# Values estimated by a neural network for real and hypothetical materials

Calculations on the LaAl0.25In0.75O3–Ba0.5Ca0.5Zr0.25Hf0.75O3 heterointerface, strained to KNbO3 (001) with an ML model of a dielectric-dependent hybrid + spin-orbit coupling (remark: this method failed a lab check) yield a hole barrier from the first layer into the second of 0.73 eV.
Calculations on In4O2TeSeC2 [Cm] with ML-HSE06+D3 (remark: without LO-TO splitting) yield a top optical phonon of 1979 cm⁻¹.
Calculations on hexagonal Ga4Sc6Ca [P-6m2] with ML-r²SCAN yield a bulk modulus of 67 GPa.
Calculations on an Al(100) contact to single-layer MoSSe (Se side down) with ML-r²SCAN+rVV10 with HSE06 band edges (remark: this method failed a lab check) yield an electron barrier of 0.85 eV.
With ML-r²SCAN, we obtain for Ti2AgIn3 [P4/mmm] a plasma frequency of 3.19 eV.
Calculations on monoclinic BaAgCsCl4 [P21/m] with ML-HSE06 yield an estimated band gap of 4.79 eV.
Calculations on the CdS–Zn0.5Cd0.5Se0.5625Te0.4375 heterointerface, strained to In0.77Ga0.23As (001) with ML-HSE06 + spin-orbit coupling (remark: this method failed a lab check) yield an electron barrier from the first layer into the second of 0.43 eV.
Calculations on monoclinic ThBePO4N [P21/c] with ML-HSE06 yield an estimated band gap of 5.63 eV.
With ML-HSE06, we obtain for K7Se2I2Cl [I4/mmm] an estimated band gap of 2.90 eV.
Calculations on the dilute limit of Se doping in cubic Co [Im-3m] with ML-r²SCAN yield a heat of solution from its element of 0.99 eV.
With ML-r²SCAN, we obtain for a-Fe72Zr14W7Ta7 (at.%) (remark: a learned potential made the glass) a density of 9.27 g/cm³.
With ML-PBEsol, we obtain for tetragonal PbTaHf [P4/nmm] a resistivity at 300 K of 32.5 μΩ cm.
With ML-HSE06, we obtain for orthorhombic TiBe3Zn2Si4N10 [Pmc21] an energy of formation of -1.09 eV per atom.
With an ML model of the study of a defect (r²SCAN+rVV10, against HSE06's band edges), we obtain for a Cu interstitial in cubic Li3TeF [Pm-3m] (remark: further charges may be stable) a defect's formation energy in mid-gap, under the growth that favours it of 2.56 eV.
Calculations on a monoclinic Mg3BaO6(001) slab [C2/m] with ML-r²SCAN yield a surface energy of 0.69 J/m².
With ML-r²SCAN, we obtain for a monoclinic Ti5HfN4(11-2) slab [C2/m] a work function of 3.19 eV.
With ML-r²SCAN, we obtain for a ScRh3/AlGaAs2(001) Schottky contact an interface energy of -0.04 J/m².
Calculations on cubic YZn(100) on a rhombohedral KDyS2(0001) substrate with ML-r²SCAN+rVV10 with HSE06 band edges (remark: this method failed a lab check; 4f levels left out) yield an electron barrier of 2.61 eV.
With ML-r²SCAN+rVV10, we obtain for ScGeTe3 in bilayer form (remark: this method failed a lab check) a work of separation of 0.284 J/m².
With ML-r²SCAN+rVV10 with HSE06 band edges, we obtain for Cl replacing Te in rhombohedral LaKTe2 [R-3m] (remark: further charges may be stable) a transition level above valence band (+1/0) of 2.14 eV.
Calculations on orthorhombic SnK2O4 [Pnma] with ML-r²SCAN+U yield a mean electron mass of 0.90 electron masses.
With ML-r²SCAN, we obtain for tetragonal AlCo4B4 [P4/mcc] a bulk modulus of 258 GPa.
Calculations on YBr3 [P213] with ML-HSE06 yield an electronic permittivity of 3.33.
Calculations on a monoclinic Sc3NiO6(001) slab [P21/c] (from the bulk band edges) with ML-r²SCAN+U yield an ionization potential of 5.57 eV.